Machine-learning estimates for possibly hypothetical materials (not calculations).

Cu6LuO8 in Fm-3m by ML-r2SCAN -> phonon-limited resistivity at 300 K 38.3 μΩ cm